Estimates, from a fitted model

Columns: ML-estimated total thermal conductivity [W/m·K]; ML-estimated Debye temperature θ_D [K]
Ti₄ZrSi₂, 17.0 482
La₄P₂Y, 2.03 215
NMgO, 6.4 562
Pd₂C, 26.2 273
Rb₂H₆GeO₆, 1.00 309
RbYbMn₂Te₄, 1.09 142
SrFBaBiTe₃ (No. 129), 0.64 174
MnZnPb₂, 11.5 149